Machine-learning estimates, not calculations

* tetragonal ZnF<sub>2</sub> (110)/orthorhombic Ca<sub>3</sub>SiO (100): estimated r2SCAN+rVV10 work of separation 1.74 J/m²
* Ag (001) on orthorhombic perovskite-structured LaGaO<sub>3</sub> (120): estimated r2SCAN+rVV10 (remark: this method failed a lab check: a work of adhesion's change between two substrates) work of separation 0.81 J/m²
* P4132 Nb3Al2C(100) on P4/mbm KAlF4(001): estimated r2SCAN+rVV10 (remark: this method failed a lab check: work of separation) work of separation 0.54 J/m²
* orthorhombic InGaN<sub>2</sub> (010) [wurtzite (10-10)]/tetragonal Ca<sub>4</sub>Bi<sub>2</sub>O (001): estimated r2SCAN+rVV10 work of separation 1.14 J/m²
* C2/m Nb6C5(110) on Pmmn Cu3Ge(001): estimated r2SCAN+rVV10 work of separation 2.87 J/m²
* Pm-3m TbMg(100) on Pnma LaFeO3(100): estimated r2SCAN+rVV10 (remark: this method failed a lab check: work of separation) work of separation 2.96 J/m²
* Au (111) on W5Si3-structured W<sub>5</sub>Si<sub>3</sub> (101): estimated r2SCAN+rVV10 (remark: this method has passed no lab check, and failed one on pairs that react) work of separation 2.79 J/m²
* cubic YPt<sub>3</sub> (110)/hexagonal Cd (10-10): estimated r2SCAN+rVV10 work of separation 3.39 J/m²
* cubic TiRe (111)/cubic TiN (100): estimated r2SCAN+rVV10 work of separation 3.13 J/m²
* hexagonal Mg (0001)/orthorhombic WP<sub>2</sub> (010): estimated r2SCAN+rVV10 work of separation 1.65 J/m²
* orthorhombic YGe<sub>3</sub> (001)/orthorhombic Ru<sub>4</sub>Si<sub>3</sub> (001): estimated r2SCAN+rVV10 work of separation 2.76 J/m²
* cubic Nb (110)/rhombohedral NiS (02-21): estimated r2SCAN+rVV10 work of separation 4.08 J/m²
* tetragonal TaNi<sub>2</sub> (110)/cubic LiTl (110): estimated r2SCAN+rVV10 work of separation 2.21 J/m²
* monoclinic ScTaO<sub>4</sub> (010)/SiO<sub>2</sub> (001) (I-42d): estimated r2SCAN+rVV10 work of separation 2.6 J/m²
* Pnnm CaCl2(010) on 4H SiC(10-10): estimated r2SCAN+rVV10 work of separation 0.87 J/m²
* monoclinic Pd<sub>7</sub>Se<sub>2</sub> (001)/orthorhombic RuB<sub>2</sub> (110): estimated r2SCAN+rVV10 work of separation 2.85 J/m²
* cubic TaN (100)/cubic NiAl (110): estimated r2SCAN+rVV10 work of separation 2.46 J/m²
* tetragonal Nb<sub>3</sub>B<sub>2</sub> (111)/hexagonal AlB<sub>2</sub> (10-11): estimated r2SCAN+rVV10 work of separation 4.1 J/m²
* cubic Au (110)/cubic PrHg (100): estimated r2SCAN+rVV10 work of separation 3.24 J/m²
* hexagonal Nd (0001)/cubic MgPd (111): estimated r2SCAN+rVV10 work of separation 2.66 J/m²
* rhombohedral SmSI (0001)/tetragonal PbTiO<sub>3</sub> (210): estimated r2SCAN+rVV10 work of separation 0.3 J/m²
* orthorhombic Hf<sub>3</sub>AlN (001)/hexagonal GaN (0001)B: estimated r2SCAN+rVV10 (remark: this method failed a lab check: work of separation) work of separation 3.33 J/m²
* cubic V<sub>3</sub>Sn (111)/orthorhombic WTe<sub>2</sub> (001): estimated r2SCAN+rVV10 work of separation 1.69 J/m²
* Be (0001) on pseudobrookite-structured Ta<sub>3</sub>N<sub>5</sub> (110): estimated r2SCAN+rVV10 (remark: this method failed its lab check) work of separation 1.56 J/m²